{"compound": "KMg2Co4O14", "space_group": "P21", "method": "ML-r²SCAN", "bulk modulus [GPa]": 79}